Surrogate-model predictions

An interstitial chromium atom adjacent to a substitutional beryllium impurity at the zirconium site (Cr_i–Be_Zr) in m-ZrO2 was studied in surrogate HSE06 (remark: shallow levels aren't counted), where its trap level Et − Ev (+3/+1) equals 0.72 eV.
Within ML-estimated HSE06, an interstitial sodium atom adjacent to a substitutional scandium impurity at the hafnium site (Na_i–Sc_Hf) in baddeleyite-type HfO2 (remark: shallow levels aren't counted) is found to have a trap level Et − Ev (+1/0) of 0.32 eV.
Within ML-HSE06, a substitutional silicon impurity at the gallium site adjacent to a substitutional barium impurity at the gallium site (Si_Ga–Ba_Ga) in beta-Ga2O3 in C2/m, No. 12 (remark: shallow levels aren't counted) is found to have a trap level Et − Ev (+1/0) of 1.02 eV.
An interstitial sodium atom adjacent to a substitutional germanium impurity at the magnesium site (Na_i–Ge_Mg) in MgO in Fm-3m, No. 225 was studied in ML-predicted HSE06 (remark: shallow levels aren't counted), where its trap level Et − Ev (+3/+1) equals 3.8 eV.
Within surrogate HSE06, a gallium vacancy adjacent to a gallium vacancy (V_Ga–V_Ga) in alpha-GaN (remark: shallow levels aren't counted) is found to have a trap level Et − Ev (0/−1) of 1.6 eV.
Within ML-estimated HSE06, an interstitial cobalt atom adjacent to an interstitial chlorine atom (Co_i–Cl_i) in 4H-SiC in P6_3mc, No. 186 (remark: shallow levels aren't counted) is found to have a trap level Et − Ev (+2/+1) of 1.85 eV.
Within surrogate HSE06, H on C's site next to Mg on C's site in C in Fd-3m (remark: shallow levels aren't counted) is found to have a trap level Et − Ev (+1/0) of 0.58 eV.
Within surrogate HSE06, an interstitial manganese atom adjacent to a substitutional antimony impurity at the boron site (Mn_i–Sb_B) in hexagonal BN (remark: shallow levels aren't counted) is found to have a trap level Et − Ev (+1/0) of 3.08 eV.
Within ML-HSE06, a substitutional phosphorus impurity at the silicon site adjacent to a substitutional iodine impurity at the nitrogen site (P_Si–I_N) in beta-Si3N4 (remark: shallow levels aren't counted) is found to have a trap level Et − Ev (−1/−2) of 5.04 eV.
Within ML-HSE06, a substitutional beryllium impurity at the calcium site adjacent to a substitutional beryllium impurity at the calcium site (Be_Ca–Be_Ca) in fluorite CaF2 (remark: shallow levels aren't counted) is found to have a trap level Et − Ev (+1/0) of 1.59 eV.
Within ML-estimated HSE06, a substitutional nitrogen impurity at the oxygen site adjacent to a substitutional boron impurity at the aluminum site (N_O–B_Al) in rhombohedral LaAlO3 in R-3c, No. 167 (remark: shallow levels aren't counted) is found to have a trap level Et − Ev (+1/0) of 1.72 eV.
A substitutional yttrium impurity at the hafnium site adjacent to a substitutional copper impurity at the zirconium site (Y_Hf–Cu_Zr) in ordered Hf0.5Zr0.5O2 in Pc, No. 7 (ordered mixed crystal) was studied in estimated HSE06 (remark: shallow levels aren't counted), where its trap level Et − Ev (−2/−3) equals 2.04 eV.